Surrogate-model predictions

With ML-r2SCAN+rVV10, we obtain for NaCl-type HoAs(100)/cubic Laves phase ScNi2(110) a work of separation of 2.41 J/m².
With ML-r2SCAN+rVV10, we obtain for tetragonal MoSi2(101)/rhombohedral RbLuSe2(10-14) (remark: this method failed a lab check: work of separation) a work of separation of 0.76 J/m².
With ML-r2SCAN+rVV10, we obtain for α-Co2Si(100)/cubic CoAl(110) a work of separation of 4.12 J/m².
With ML-r2SCAN+rVV10, we obtain for cubic ScSe(100)/cubic TiN(100) a work of separation of 0.79 J/m².
Calculations on cubic Li2Te(111)/orthorhombic InS(010) with ML-r2SCAN+rVV10 yield a work of separation of 0.49 J/m².
Calculations on cubic HfW2(100)/cubic Rb2O(100) with ML-r2SCAN+rVV10 (remark: this method failed a lab check: work of separation) yield a work of separation of 0.57 J/m².
Calculations on Pm-3m VIr3(111) on C2/m NbTe2(20-1) with ML-r2SCAN+rVV10 yield a work of separation of 1.79 J/m².
Calculations on cubic ThO2(111)/rhombohedral Bi2Te3(0001) with ML-r2SCAN+rVV10 yield a work of separation of 0.34 J/m².
With ML-r2SCAN+rVV10, we obtain for orthorhombic CuSe2(010)/hexagonal CdSe(10-10) (remark: this method failed a lab check: work of separation) a work of separation of 0.29 J/m².
Calculations on FeB-type TiB(001)/fcc Cu(110) with ML-r2SCAN+rVV10 yield a work of separation of 3.66 J/m².
With ML-r2SCAN+rVV10, we obtain for CaF2-type NiSi2(111)/hexagonal Zr5Al3C(10-10) a work of separation of 2.9 J/m².
With ML-r2SCAN+rVV10, we obtain for cubic RuS2(100)/cubic MgSe(100) a work of separation of 1.16 J/m².
With ML-r2SCAN+rVV10, we obtain for Sc(0001) bonded to Zr-terminated CaZrO3(010) (orthorhombic perovskite structure) (remark: this method failed a lab check: a work of adhesion's change between two substrates) a work of separation of 2.01 J/m².
With ML-r2SCAN+rVV10, we obtain for α-Al(111)/Co2Si-type Ni2Ge(001) a work of separation of 3.85 J/m².
With ML-r2SCAN+rVV10, we obtain for cubic ZrRu(100)/hexagonal Hf(10-10) a work of separation of 5.33 J/m².
With ML-r2SCAN+rVV10, we obtain for I4/mcm W5Si3(101) on P6/mmm ZrB2(0001) a work of separation of 4.74 J/m².
Calculations on P63/mcm Hf5Si3(10-10) on R3m BaTiO3(11-20) with ML-r2SCAN+rVV10 (remark: this method failed a lab check: work of separation) yield a work of separation of 2.51 J/m².
With ML-r2SCAN+rVV10, we obtain for tetragonal Ga2AsP(100) [zincblende (110)]/cubic Rb2S(110) a work of separation of 0.75 J/m².
Calculations on P-6m2 NbN(10-10) on P63/mmc Na3Sb(10-10) with ML-r2SCAN+rVV10 (remark: this method failed a lab check: work of separation) yield a work of separation of 0.71 J/m².
Calculations on C2/c Li3TaO4(001) on Cmme Pb2OClF(010) with ML-r2SCAN+rVV10 yield a work of separation of 0.42 J/m².
With ML-r2SCAN+rVV10, we obtain for cubic Laves phase YRh2(110)/orthorhombic Ir2Si(010) a work of separation of 4.39 J/m².
With ML-r2SCAN+rVV10, we obtain for cubic ZrN(100)/hexagonal Be(10-11) a work of separation of 2.06 J/m².
Calculations on α-W(111)/orthorhombic Sr3P4(010) with ML-r2SCAN+rVV10 (remark: this method failed a lab check: work of separation) yield a work of separation of 2.16 J/m².
Calculations on P4mm BaTiO3(110) on Pmc21 AlInN2(110) [wurtzite (10-10)] with ML-r2SCAN+rVV10 yield a work of separation of 2.02 J/m².